# Output of a DFT surrogate

AuCo6LaO11Zn (#12) by ML-r2SCAN+U shifted to the HSE06 gap → double refraction at long wavelengths 0.193
Ac5K10O20Sc2Y3 (#2) by ML-DFT-r2SCAN → cell volume per atom 17.6 Å3/atom
NaCdAs (P4/nmm), at 300 K by ML-DFT-r2SCAN → 100 × τ_4ph⁻¹/τ_total⁻¹ for heat-carrying modes 13.7
Fe2SbSc (#51) by ML-DFT-r2SCAN → reflectivity (633 nm) 52.1 %